Estimates from a network trained on simulations:

Task: estimate the ML-r²SCAN with HSE06 band edges result for a Cr-for-Al substitution (CrAl) in monoclinic ordered Ga0.25Al0.75N (space group #8) (remark: further charges may be stable).
Answer: (0/−1) defect level above the top of the valence band 3.82 eV

Q: What does ML-r²SCAN+rVV10 and PBEsol+U give for orthorhombic Ca2FeSbS5 (space group #62)?
A: The total (electronic + ionic) dielectric constant is 20.8.

Task: estimate the ML-r²SCAN+rVV10 with HSE06 band edges result for a vacancy on the S sublattice (VS) in monoclinic RbUBS4 (space group #11) (at the allowed chemical potentials that minimize its formation energy) (remark: further charges may be stable).
Answer: defect formation energy at mid-gap 1.48 eV

Task: estimate the ML-r²SCAN+rVV10 with HSE06 band edges result for a film of tungsten (110) on Mg-terminated cubic perovskite-structured potassium magnesium fluoride (001).
Answer: Schottky barrier height for electrons 4.29 eV

Q: What does ML-DFT-r2SCAN give for monoclinic ScZrCu3 (space group #12)?
A: The ω_p is 2.65 eV.

Q: What does ML-DFT-r2SCAN give for tetragonal LaCu2ScO2Se2 (space group #99)?
A: The formation energy is -2.10 eV/atom.

Q: What does an ML model of an optimally tuned hybrid with spin-orbit coupling give for monoclinic Ca3ZnO4 (space group #12)?
A: The predicted E_g is 5.64 eV.

Q: What does ML-DFT-HSE06 give for monoclinic BaMn11O20 (space group #4)?
A: The predicted E_g is 1.48 eV.